Source of all values: a machine-learned model estimating the named method's output, not calculations or measurements. Some random noise has been added.

Checked the estimated HSE06 neutral binding energy (referenced to the two isolated neutral defects, positive if pairing is favoured) for Zr at a site normally held by Sn with one Sc atom in place of a host Sn atom as its nearest neighbour in SnO and got -0.5 eV.
The predicted neutral complex binding energy for one Zn atom in place of a host Ge atom and interstitial Au in adjacent positions in the Ge lattice, using estimated HSE06, is 1.40 eV.
In the estimated HSE06 description of substitutional O on the S site as a nearest neighbour of substitutional N on the S site in bulk 2H-WS2, the neutral-pair binding energy is 0.4 eV.
The estimated HSE06 value of the binding energy (energy released when two neutral defects form a neutral pair) for tetragonal SrTiO3 with Ag at a site normally held by Sr sitting right next to a single Ba atom replacing Sr is 0.1 eV.
According to estimated HSE06, the neutral binding energy (referenced to the two isolated neutral defects, positive if pairing is favoured) for the Ta interstitial adjacent to the Bi-on-As substitution in InGaAs2 equals 0.1 eV.
Estimated binding energy (energy released when two neutral defects form a neutral pair) for substitutional La on the Zr site directly beside the Ge-on-Hf substitution in HfZrO4 (estimated HSE06): 0.7 eV.
As for a single C atom replacing Si located at the Si(001)/Mo3Ge (A15) boundary (remark: an idealized interface), the bulk-to-interface transfer energy (dopant energy at the best interface site minus that in the semiconductor) with estimated r2SCAN comes out at -0.1 eV.
Next is one Br atom in place of a host O atom and Si at a site normally held by O side by side in Al2O3 (R-3c), where estimated HSE06 puts the pair binding strength (energy by which the neutral pair lies below its separate neutral constituents) at 4.14 eV.
Question: For the nearest-neighbour configuration of one O atom in an interstitial position and Hf at an interstitial site in wurtzite GaN, what is the pairing energy (isolated neutral defects minus neutral pair, positive if bound) in estimated HSE06? Answer: about 4.35 eV.
Our estimated r2SCAN+rVV10 estimate of the relaxed film-substrate work of separation for In(101) bonded to Nb-ended NbB2(0001) (aluminium diboride structure) with an amount of Cr equivalent to 0.25 ML in between (remark: this method has passed no lab check, and failed one on pairs that react) is 3.5 J/m2.
The estimated r2SCAN data give the relaxed adhesion energy (work per area to split the interface, minimized over which surface keeps the impurity) for Ru(0001) on Nb2O5(111) (B-type pentoxide structure) with 2.0e14 atoms/cm² of B where the two meet (remark: not checked against measurements) as 1.14 J/m².
